Estimated by a model fitted to DFT

{"formula": "Pnma TiB(001)/Fm-3m SrS(100) junction", "xc": "surrogate r2SCAN+rVV10", "remark": "this method failed a lab check: work of separation", "work of separation [J/m²]": 1.3}
{"formula": "P6_222 CrSi2(10-10)/P4_2/mnm NiF2(110) junction", "xc": "surrogate r2SCAN+rVV10", "work of separation [J/m²]": 1.2}
{"formula": "R-3m LaCuO2(01-12)/F-43m TiPtGe(110) junction", "xc": "surrogate r2SCAN+rVV10", "work of separation [J/m²]": 1.7}
{"formula": "P2/c MgWO4(110)/R-3 CaMgC2O6(10-14) junction", "xc": "surrogate r2SCAN+rVV10", "work of separation [J/m²]": 1.2}
{"formula": "P-3m1 SiTe2(01-11)/F-43m NiMnSb(100) junction", "xc": "surrogate r2SCAN+rVV10", "work of separation [J/m²]": 1.9}
{"formula": "C2/m TaTe2(20-1)/Fm-3m Rb2PbCl6(111) junction", "xc": "surrogate r2SCAN+rVV10", "remark": "this method failed a lab check: work of separation", "work of separation [J/m²]": 0.3}
{"formula": "Pnma ZrGe(001)/Cmcm NbB(010) junction", "xc": "surrogate r2SCAN+rVV10", "work of separation [J/m²]": 3.8}
{"formula": "Pm-3m KHgF3(100)/P-3m1 Nd2O3(0001) junction", "xc": "surrogate r2SCAN+rVV10", "work of separation [J/m²]": 2}